Properties predicted by machine learning for known or invented materials (not calculations):

Calculations on the Si (001)–Sc₅Pb₃ interface, with segregated La with ML-r²SCAN yield an interface energy of 0.03 J/m².
With ML-r²SCAN, we obtain for the BeTe (001)–CoAl interface an interface energy of 1.40 J/m².
With ML-r²SCAN, we obtain for YAs on CdS(10-10) an interface energy of -0.61 J/m².
With ML-r²SCAN, we obtain for Nb3In on AlGaN2(0001) an interface energy of 0.34 J/m².
With ML-r²SCAN, we obtain for LaSn3 on α-Ga2O3(0001) an interface energy of -1.35 J/m².
Calculations on the Si (001)–Er₅Si₃ interface, with segregated Li with ML-r²SCAN yield an interface energy of 0.49 J/m².
With ML-r²SCAN, we obtain for ZrNi2Ga on Ge(110) an interface energy of 0.34 J/m².
Calculations on the GaAs (001)–IrSi interface with ML-r²SCAN yield an interface energy of 1.45 J/m².
With ML-r²SCAN, we obtain for the BeTe (110)–CoSi₂ interface an interface energy of 1.68 J/m².
With ML-r²SCAN, we obtain for the BeTe (001)–Sc₃CoC₄ interface an interface energy of -0.06 J/m².
Calculations on the diamond (111)–NiSi₂ interface with ML-r²SCAN yield an interface energy of 2.90 J/m².
With ML-r²SCAN, we obtain for ScAu on AlP(001) an interface energy of 0.22 J/m².
Calculations on YAu on ZnS(110) with ML-r²SCAN yield an interface energy of -1.30 J/m².
Calculations on the Cd₂SeTe (110)–V₂AlC interface with ML-r²SCAN yield an interface energy of 0.65 J/m².
With ML-r²SCAN, we obtain for TiGa3 on In2AsP(110) an interface energy of 0.98 J/m².
With ML-r²SCAN, we obtain for the CdZnTe₂ (001)–Pd₂As interface an interface energy of 0.58 J/m².